| Formula | Symmetry | Theory | Result |
|---|---|---|---|
| Ba6Ag2In | Cmc21 | ML-r2SCAN | plasma energy 1.3 eV |
| MgIn2GeAs4 | P21, #4 | ML-r2SCAN | r2SCAN-calculated ε_inf 11 |